Machine-learning estimates, not calculations

Q: What does ML-predicted HSE06 give for the Sn–P complex ($\mathrm{Sn_{Si}}$–$\mathrm{P_{Si}}$) in β-silicon nitride?
A: The E$_b$ (neutral defects, energy released on pairing) is 0.45 eV.

Task: estimate the ML-predicted HSE06 result for the Te–Be complex ($\mathrm{Te_{Si}}$–$\mathrm{Be_{Si}}$) in silicon.
Answer: E$_b$ (($\mathrm{Be_{Si}}$–$\mathrm{Te_{Si}}$)$^{0}$ formed from $\mathrm{Be_{Si}}^{-2}$ + $\mathrm{Te_{Si}}^{+2}$, energy released on pairing) 2.09 eV

Q: What does surrogate HSE06 give for the Mn–W complex ($\mathrm{Mn_{i}}$–$\mathrm{W_{Hf}}$) in monoclinic hafnia?
A: The E$_b$ (($\mathrm{W_{Hf}}$–$\mathrm{Mn_{i}}$)$^{+1}$ formed from $\mathrm{W_{Hf}}^{+1}$ + $\mathrm{Mn_{i}}^{0}$, energy released on pairing) is 0.78 eV.

Task: estimate the ML-predicted HSE06 result for the K–N complex ($\mathrm{K_{i}}$–$\mathrm{N_{O}}$) in monoclinic gallium(III) oxide.
Answer: E$_b$ (Fermi level at the conduction band minimum, energy released on pairing) 0.54 eV

Q: What does estimated HSE06 give for the vacancy–Y complex ($\mathrm{V_{O}}$–$\mathrm{Y_{Zn}}$) in zinc(II) oxide?
A: The E$_b$ (Fermi level at the valence band maximum, energy released on pairing) is -1.09 eV.

Task: estimate the ML-HSE06 result for the Zn–C complex ($\mathrm{Zn_{Al}}$–$\mathrm{C_{N}}$) in aluminum nitride.
Answer: E$_b$ (($\mathrm{C_{N}}$–$\mathrm{Zn_{Al}}$)$^{-2}$ formed from $\mathrm{C_{N}}^{-1}$ + $\mathrm{Zn_{Al}}^{-1}$, energy released on pairing) -0.71 eV

Q: What does ML-HSE06 give for the Li–O complex ($\mathrm{Li_{i}}$–$\mathrm{O_{Si}}$) in zinc-blende Si$_{0.5}$Ge$_{0.5}$ (compositionally ordered alloy)?
A: The E$_b$ (neutral defects, energy released on pairing) is 1.28 eV.

Q: What does surrogate HSE06 give for the Re–O complex ($\mathrm{Re_{Ga}}$–$\mathrm{O_{P}}$) in gallium(III) phosphide?
A: The E$_b$ (($\mathrm{O_{P}}$–$\mathrm{Re_{Ga}}$)$^{+1}$ formed from $\mathrm{O_{P}}^{+1}$ + $\mathrm{Re_{Ga}}^{0}$, energy released on pairing) is 0.73 eV.

Task: estimate the ML-predicted HSE06 result for O on C's site next to Sn on Si's site in 4H-SiC (P63mc).
Answer: E$_b$ (neutral defects, energy released on pairing) 1.14 eV

Q: What does surrogate HSE06 give for Ca on Ga's site next to interstitial K in wurtzite GaN (P63mc)?
A: The E$_b$ (($\mathrm{Ca_{Ga}}$–$\mathrm{K_{i}}$)$^{+1}$ formed from $\mathrm{Ca_{Ga}}^{0}$ + $\mathrm{K_{i}}^{+1}$, energy released on pairing) is 0.36 eV.

Q: What does estimated HSE06 give for interstitial Mn next to interstitial vanadium (V, which isn't a vacancy) in cubic Y2O3 (Ia-3)?
A: The E$_b$ (($\mathrm{Mn_{i}}$–$\mathrm{vanadium_{i}}$)$^{+6}$ formed from $\mathrm{Mn_{i}}^{+3}$ + $\mathrm{vanadium_{i}}^{+3}$, energy released on pairing) is -1.97 eV.

Task: estimate the ML-estimated HSE06 result for the vacancy–Sn complex ($\mathrm{V_{O}}$–$\mathrm{Sn_{Zn}}$) in IGZO (P2/m) (compositionally ordered alloy).
Answer: E$_b$ (($\mathrm{Sn_{Zn}}$–$\mathrm{V_{O}}$)$^{+2}$ formed from $\mathrm{Sn_{Zn}}^{+2}$ + $\mathrm{V_{O}}^{0}$, energy released on pairing) 1.09 eV

Q: What does ML-HSE06 give for the B–Al complex ($\mathrm{B_{Si}}$–$\mathrm{Al_{Hf}}$) in hafnon (hafnium orthosilicate)?
A: The E$_b$ (($\mathrm{Al_{Hf}}$–$\mathrm{B_{Si}}$)$^{0}$ formed from $\mathrm{Al_{Hf}}^{0}$ + $\mathrm{B_{Si}}^{0}$, energy released on pairing) is 1.2 eV.

Q: What does ML-predicted HSE06 give for the Si–P complex ($\mathrm{Si_{Zr}}$–$\mathrm{P_{Zr}}$) in monoclinic zirconium dioxide (P2$_1$/c)?
A: The E$_b$ (($\mathrm{P_{Zr}}$–$\mathrm{Si_{Zr}}$)$^{+1}$ formed from $\mathrm{P_{Zr}}^{+1}$ + $\mathrm{Si_{Zr}}^{0}$, energy released on pairing) is 0.91 eV.

Task: estimate the surrogate HSE06 result for the Sn–In complex ($\mathrm{Sn_{Sr}}$–$\mathrm{In_{Ti}}$) in antiferrodistortive STO.
Answer: E$_b$ (neutral defects, energy released on pairing) 2.18 eV

Task: estimate the ML-estimated HSE06 result for the Zn–Mo complex ($\mathrm{Zn_{Sn}}$–$\mathrm{Mo_{Sn}}$) in cassiterite (stannic oxide).
Answer: E$_b$ (neutral defects, energy released on pairing) 4.71 eV